ML estimates for materials that may not exist (not simulated directly).

Ge3LaZn4 in #123, (110)-oriented surface; ML-RPBE; RPBE adsorption energy of H: 0.02 eV
Cu3NbS2Se2 in #35, point defect Ni_{Cu}, defect formation energy minimized over growth conditions; ML-r2SCAN with HSE06 band edges (remark: further charges may be stable); formation energy with the Fermi level at midgap: 0.56 eV
Cmcm NbB(010) on I4/mmm Ca4Sb2O(001); ML-r2SCAN+rVV10 with HSE06 band edges (remark: this method failed a lab check); n-SBH: 0.06 eV
InMgZn4 in #216; ML-r2SCAN; plasma frequency ωp: 8.57 eV
La8Si3Te4Se in C2/m; ML-r2SCAN+rVV10; plasma frequency ωp: 2.84 eV
Ni8P4Sr in #65; ML-r2SCAN; shear modulus: 66 GPa
AgCd2InS2Se2 in #8, (001)-oriented surface, from the bulk band edges; ML-r2SCAN+rVV10; ionization energy: 5.26 eV
iron borate in #167, at 300 kelvin; ML-r2SCAN+U; isotopically pure lattice thermal conductivity: 17.3 W/m·K
β-(AlxGa1−x)2O3 (x = 0.625)–β-Ga2O3 heterointerface, strained to β-AlIn0.25Ga0.75O3 (001); an ML model of a dielectric-dependent hybrid + spin-orbit coupling (remark: this method failed a lab check); band offset CBM(β-Ga2O3) − CBM(β-Al1.25Ga0.75O3): -1.14 eV
amorphous Y20Si11S41Se28; ML-r2SCAN with HSE06's shift (remark: a learned potential made the glass; this method failed a lab check); predicted optical band gap Eg from the Tauc plot: 2.70 eV
La4ZrTe2O16 in C222; ML-r2SCAN+rVV10; K0: 126 GPa
H6InNa3O8Zn2 in #14; ML-r2SCAN; shear modulus: 24.5 GPa